Values estimated by a neural network.

Within ML-r2SCAN+rVV10 with HSE06 band edges, the interface between Hf(0001) and LaAlO₃(10−10) is found to have a ΦBn of 1.23 eV.
Na(110) on Li-ended LiAlO2(101) (γ-LiAlO2 structure) was studied in ML-r2SCAN+rVV10 with HSE06 band edges, where its ΦBn equals 1.21 eV.
Within ML-r2SCAN+rVV10 with HSE06 band edges, the interface between Ir(001) and Sn-terminated SrSnO₃(010) is found to have a ΦBn of 1.37 eV.
the interface between TiAl(101) and Li-terminated LiAlO₂(101) was studied in ML-r2SCAN+rVV10 with HSE06 band edges, where its ΦBn equals 1.84 eV.
Within ML-r2SCAN+rVV10 with HSE06 band edges, the interface between Pt(001) and diamond-type C(001) is found to have a ΦBn of 4.50 eV.
Within ML-r2SCAN+rVV10 with HSE06 band edges, CuZn(110) on Ta2O5(110) (B-type pentoxide structure) is found to have a ΦBn of 1.68 eV.
Within ML-r2SCAN+rVV10 with HSE06 band edges, the interface between Cu(111) and NaTaO₃(120) is found to have a ΦBn of 0.17 eV.
the interface between Ru(0001) and LaInO₃(001) was studied in ML-r2SCAN+rVV10 with HSE06 band edges, where its ΦBn equals 1.49 eV.
Within ML-r2SCAN+rVV10 with HSE06 band edges, the interface between Mo(110) and HfSiO₄(100) is found to have a ΦBn of 2.50 eV.
Within ML-r2SCAN+rVV10 with HSE06 band edges, the interface between Hf(0001) and BP(110) is found to have a ΦBn of 1.21 eV.
Within ML-r2SCAN+rVV10 with HSE06 band edges, CuPd(110) on Pb-ended PbTiO3(100) (tetragonal perovskite structure) is found to have a ΦBn of 1.57 eV.
Within ML-r2SCAN+rVV10 with HSE06 band edges, Sn(100) on LiGaO2(100) (β-NaFeO2 structure) is found to have a ΦBn of 1.62 eV.